Output of a DFT surrogate for real and hypothetical materials (not simulated directly):

[ML-r2SCAN+rVV10 with HSE06 band edges] BiInTeS2 (space group P21/m), Cl_{i} center, in the growth environment that most promotes this defect (remark: further charges may be stable): defect formation energy at mid-gap = 1.13 eV
[ML-r2SCAN+rVV10] Fddd SrN6(001) on Fd-3m Ge(110) (remark: this method failed a lab check): interfacial work of separation = 0.62 J/m^2